Rough figures, taken from calculations and perturbed at random

Compound & Space group & Case & Functional & Remark & Result \\
\hline
α-quartz SiO2 & P3221 & B on Si's site next to Ge on Si's site & approximate HSE & - & binding energy of the complex for neutral defects (energy released on pairing) -0.34 eV \\
hexagonal GaN & - & Cd–F complex (Cd$_{Ga}$–F$_{N}$) & approximate HSE & - & binding energy of the complex for neutral defects (energy released on pairing) 3.33 eV \\
4H-SiC & - & Al–P complex (Al$_{Si}$–P$_{C}$) & approximate HSE & - & binding energy of the complex for Al$_{Si}^{-1}$ + P$_{C}^{+1}$ → (Al$_{Si}$–P$_{C}$)$^{0}$ (energy released on pairing) 0 eV \\
ordered Hf$_{0.5}$Zr$_{0.5}$O$_{2}$ & Pc & Ti–Y complex (Ti$_{Hf}$–Y$_{Zr}$), an ordered alloy & approximate HSE & the host may rearrange around Ti_Hf–Y_Zr(+1) & binding energy of the complex for Ti$_{Hf}^{+1}$ + Y$_{Zr}^{0}$ → (Ti$_{Hf}$–Y$_{Zr}$)$^{+1}$ (energy released on pairing) 0.43 eV \\
monoclinic ZrO$_{2}$ & - & Si–vacancy complex (Si$_{Zr}$–V$_{O}$) & approximate HSE & some electrons of Si_Zr(-2) may be the host's own & binding energy of the complex for Fermi level at the conduction band minimum (energy released on pairing) 0.41 eV \\
2H-MoS2 & P63/mmc & Nb on Mo's site next to a vacancy of Mo & approximate HSE & - & binding energy of the complex for neutral defects (energy released on pairing) 0.57 eV \\
monoclinic HfO2 & P21/c & La on Hf's site next to Lu on Hf's site & approximate HSE & - & binding energy of the complex for Fermi level at the conduction band minimum (energy released on pairing) -0.15 eV \\
beta-Ga$_{2}$O$_{3}$ & C2/m & Fe–Sn complex (Fe$_{Ga}$–Sn$_{Ga}$) & approximate HSE & - & binding energy of the complex for neutral defects (energy released on pairing) 0.22 eV \\
α-Al2O3 & R-3c & C on Al's site next to N on O's site & approximate HSE & - & binding energy of the complex for neutral defects (energy released on pairing) 4.96 eV \\
c-BN & - & C–C complex (C$_{N}$–C$_{N}$) & approximate HSE & - & binding energy of the complex for Fermi level in the middle of the gap (energy released on pairing) -0.9 eV \\
cubic diamond (C) & - & Be–Mg complex (Be$_{C}$–Mg$_{C}$) & approximate HSE & - & binding energy of the complex for Fermi level at the valence band maximum (energy released on pairing) 5.85 eV \\
zinc-blende SiGe & F-43m & Sn on Ge's site next to a vacancy of Si, an ordered alloy & approximate HSE & Sn_Ge(0) can rearrange into a lower defect & binding energy of the complex for Sn$_{Ge}^{0}$ + V$_{Si}^{-1}$ → (Sn$_{Ge}$–V$_{Si}$)$^{-1}$ (energy released on pairing) 1.11 eV \\
diamond cubic Si & Fd-3m & In on Si's site next to In on Si's site & approximate HSE & - & binding energy of the complex for neutral defects (energy released on pairing) 1.03 eV \\
zinc-blende GaP & F-43m & Cd on Ga's site next to Cd on Ga's site & approximate HSE & - & binding energy of the complex for Fermi level at the conduction band minimum (energy released on pairing) -0.36 eV \\
wurtzite AlN & - & vacancy–H complex (V$_{N}$–H$_{i}$) & approximate HSE & - & binding energy of the complex for V$_{N}^{0}$ + H$_{i}^{-1}$ → (V$_{N}$–H$_{i}$)$^{-1}$ (energy released on pairing) 1.37 eV \\
beta-Si$_{3}$N$_{4}$ & P6$_{3}$/m & B–Mg complex (B$_{Si}$–Mg$_{Si}$) & approximate HSE & - & binding energy of the complex for neutral defects (energy released on pairing) 1.22 eV \\